Surrogate-model predictions

tetragonal PdHg(101)/monoclinic TaS₃(101̄) stack | estimated r²SCAN+rVV10 | work of separation W_sep 0.63 J/m2